These calculated values have been blurred a little, so none is exact.

The approximate HSE06 with spin–orbit coupling value of the CBM of In0.125Al0.875As relative to Al0.4375Ga0.5625As0.9375Sb0.0625 for the Al0.4375Ga0.5625As0.9375Sb0.0625/InAlAs (12.5% In) heterojunction, (001) orientation, at the in-plane lattice constant of In0.125Al0.875As is about -0.2 eV.
Note that the approximate DFT-HSE06 association energy (neutral defects, positive means attraction) for a defect pair of Al on the Hf site and Al on the Hf site in monoclinic HfO2 (P2_1/c, #14) is 1.67 eV.
In the approximate DFT-HSE06 description of a defect pair of the Cu interstitial and Zn on the Al site in alpha-Al2O3 (remark: Zn_Al–Cu_i can rearrange into a lower defect), the association energy (E_F at midgap, positive means attraction) is about 0.77 eV.
Q: What is the approximate DFT-r2SCAN energy of the lowest-lying structure found with net charge +1 and pair distance 3.56 Å, referenced to the closest pair for a defect pair of Ga on the Al site and F on the O site in α-Al2O3 (R-3c, #167)? A: about 0.14 eV.
Approximate r²SCAN (VASP, relaxed) shift in the Schottky barrier for electrons for the B-for-Ge substitution at plane 4, site 3 (1 Ge + 3 Si coordination) in a-Ti0.50(Si,Ge)0.50-on-Si0.5Ge0.5 contact sample 2: 0.77 eV.
We consider a defect pair of Se on the As site and antisite Ga on the As sublattice in zincblende GaAs (F-43m, #216), for which the approximate DFT-HSE06 association energy (neutral defects, positive means attraction) is 1.0 eV.
In approximate DFT-r2SCAN, the upper bound to the energy barrier for 2D migration in the (1 0 0) plane associated with interstitial He diffusion in orthorhombic NiSi (Pnma, #62) is about 0.76 eV.
For the association energy (neutral defects, positive means attraction) of a defect pair of the O vacancy and N on the O site in monoclinic InGaZnO4 (P2/m, #10, ordered arrangement of the alloy atoms), approximate DFT-HSE06 yields 1.2 eV.
Entry for a defect pair of the Te vacancy and P on the Te site in cubic CdTe (remark: the host may rearrange around P_Te–v_Te(-1)): approximate DFT-HSE06 transition level ε(+1/-1) measured down from the CBM = 0.56 eV.
